Estimated by a model fitted to DFT

When Ir(001) on W-ended WC(0001) (tungsten carbide structure) is calculated with estimated r2SCAN+rVV10 (remark: this method has passed no lab check, and failed one on pairs that react), the W_sep is 6.4 J/m2.
When P-62m Pd2Si(10-10) on Fm-3m LaMg3(100) is calculated with estimated r2SCAN+rVV10, the W_sep is 2.9 J/m2.